Output of a DFT surrogate for real and hypothetical materials.

Be3Ru on amorphous ZrO2 | ML-r2SCAN (remark: a learned potential made the glass) | unrelaxed work of separation 3.55 J/m²
Ni3Ru/amorphous HfSiO4 stack | ML-r2SCAN (remark: a learned potential made the glass) | unrelaxed work of separation 1.10 J/m²
crystalline VAlC2/amorphous HfO2 stack | ML-r2SCAN (remark: a learned potential made the glass) | unrelaxed work of separation 2.85 J/m²
Ca3Ir on amorphous Al2O3 with 7 O/nm² between them | ML-r2SCAN (remark: a learned potential made the glass) | unrelaxed work of separation 2.36 J/m²
Nb3Sb/amorphous SiO2 stack | ML-r2SCAN (remark: a learned potential made the glass) | unrelaxed work of separation 0.48 J/m²
crystalline IrRu on amorphous HfO2 with 7 O/nm² between them | ML-r2SCAN (remark: a learned potential made the glass) | unrelaxed work of separation 1.58 J/m²
crystalline V/amorphous HfSiO4 stack | ML-r2SCAN (remark: a learned potential made the glass) | unrelaxed work of separation 2.82 J/m²
largely disordered BeW/amorphous ZrO2 stack, interfacial oxygen 2 nm⁻² | ML-r2SCAN (remark: a learned potential made the glass) | unrelaxed work of separation 3.36 J/m²